{"formula": "LaHf4In5", "sg": "P4/mmm", "xc": "ML-r2SCAN", "E_f [eV/atom]": -0.32}